Formula & Space group & Case & Method & Remark & Result \\
\hline
NbBiO$_{4}$ & P2/c & substitutional titanium impurity at the niobium site (TiNb) & an ML model of the study of a defect (r²SCAN, against HSE06's band edges) & further charges may be stable & defect's formation energy in mid-gap, under the growth that favours it -0.52 eV \\
a-C-H-Sn-N (23 at.% H, 22 at.% Sn and 12 at.% N, balance C, ρ = 2.098 g/cm³) & - & - & ML-r²SCAN+rVV10 & a learned potential made the glass & Young's modulus 93 GPa \\
Zr$_{2}$HfN(10$\bar{1}$0) surface & P$\bar{6}$ & - & ML-r²SCAN+rVV10 & - & work function 3.52 eV \\
Bi$_{2}$Ta$_{2}$O & Cmmm & - & ML-PBEsol + SOC & - & phonon-limited resistivity at 300 K 35.3 μΩ cm \\
Sc(0001)/Ga$_{2}$O$_{3}$(0001) (corundum structure) interface & - & - & ML-r²SCAN+rVV10 with HSE06 band edges & - & electron barrier 0.25 eV \\
CaFeGa & Pnma & (101) surface & ML-r²SCAN & - & surface energy 0.81 J/m2 \\
Fe-B-Ni metallic glass (36 at.% B and 22 at.% Ni, balance Fe) & - & - & ML-r²SCAN & a learned potential made the glass & formation energy -0.06 eV/atom \\
Zr$_{2}$O$_{3}$Te & Pcca & - & ML-HSE & - & predicted band gap 1.56 eV \\